Estimates, from a fitted model

For each compound: ML-estimated photoemission threshold [eV]; ML-estimated bulk modulus B [GPa]; ML-estimated band-gap energy [eV]
Zn2PCl: 6.4 46.4 2.66
Nd4Te3P2: 4.9 56 0.72
As3AlI6N3Br3: 6.1 12.2 2.02
Mo0.7Si0.3Se2: 5.5 40.7 1.34
Nd4Se3Br6: 6.2 36.1 2.75